Task: estimate the ML-DFT-r2SCAN result for orthorhombic ZrRh$_{6}$In$_{5}$ in Cmmm.
Answer: cohesive energy 4.82 eV/atom

Q: What does ML-r2SCAN+rVV10 and r2SCAN give for tetragonal Hg$_{3}$BeTe$_{4}$ in I$\bar{4}$2m?
A: The size of hydrostatic d is 0.11 pC/N.